Estimates for ideal, clean interfaces

crystal  theory  remark  work of separation [J m-2]
P42/mnm IrO2(110) on Pm-3m ScPd3(100)  surrogate r2SCAN+rVV10  -  3.8
I4/mmm NbPd3(101) on Ibam Ti6Ge5(011)  surrogate r2SCAN+rVV10  -  4.1
CaO(100) [Fm3̄m] grown on TiO₂(112) [I4₁/amd]  surrogate r2SCAN+rVV10  -  0.5
V₃B₂(100) [P4/mbm] grown on TaSb₂(201̄) [C2/m]  surrogate r2SCAN+rVV10  -  3
Nb(110) on CoSi(110) (FeSi structure)  surrogate r2SCAN+rVV10  this method has passed no lab check, and failed one on pairs that react  3.9
ThP(100) [Fm3̄m] grown on ZrTe₃(001) [P2₁/m]  surrogate r2SCAN+rVV10  -  1.1
P6/mmm LaGa2(0001) on Pnma Ni2Si(100)  surrogate r2SCAN+rVV10  -  3.1
TmTl(111) [Pm3̄m] grown on NdMg₂(111) [Fd3̄m]  surrogate r2SCAN+rVV10  -  1.9
Rb₂Te(110) [Fm3̄m] grown on RbTbSe₂(101̄4) [R3̄m]  surrogate r2SCAN+rVV10  -  0.3
polar orthorhombic hafnia-structured ZrO₂(210)–CuZn(110) interface  surrogate r2SCAN+rVV10  this method failed a lab check: a work of adhesion's change between two substrates  1
Ta(100) [Im3̄m] grown on Nb₅Si₃(100) [I4/mcm]  surrogate r2SCAN+rVV10  -  4.4
Cu(111) [Fm3̄m] grown on LiGa(111) [Fd3̄m]  surrogate r2SCAN+rVV10  -  1.8